The following values are all machine-learning estimates of the named functional's results, rather than calculations or measurements. Some random noise has been added.

Based on ML-estimated r²SCAN, the relaxed work of separation (cost per unit area of detaching the film, with the impurity on the more favourable face) for Sn (100) in contact with Li2O (111) (antifluorite type) across an interface containing 12.0 Cl atoms per square nanometre (remark: not checked against measurements) is estimated at about 0.4 J/m2.
The ML-estimated HSE06 number for the E_b for neutral pair from neutral constituents (energy released on pairing) of the (Mo_Ge + Te_Ge) complex in diamond-cubic germanium (Fd-3m) is about 1.84 eV.
We report the ML-estimated r²SCAN interface segregation energy for one O atom in an interstitial position at the boundary between Si (111) and a film of Os (hcp) (remark: an idealized interface) as -0.3 eV.
The ML-estimated HSE06 functional places the cluster binding energy (isolated neutral vacancy and dopants minus the neutral cluster) for a vacant site bordered by one S and one Bi in substitutional positions in Ge at 4.3 eV.
With ML-estimated HSE06, the E_bind (positive means attraction) for neutral pair from neutral constituents for the Na-S pair (Na(Si)–S(i)) in quartz (silica) (P3_221) is 7.6 eV.
The value we adopt for the ML-estimated r²SCAN dopant segregation energy (best interface site relative to the semiconductor interior, negative if the interface is preferred) of an interstitial W atom at the plane of contact between Mo and Si (111) (remark: an idealized interface) is about -2.5 eV.
The ML-estimated r²SCAN result for the relaxed adhesion energy (work per area to split the interface, minimized over which surface keeps the impurity) of NiAl (110) on Si-ended CoSi (111) (FeSi type) with 5.3 atoms of N per square nanometre between them (remark: not checked against measurements) is 2.26 J/m2.
With exchange and correlation described by ML-estimated HSE06, the overall binding energy for a vacant site bordered by two Ga and one C in substitutional positions in Si (remark: all defects neutral) is about 3.3 eV.
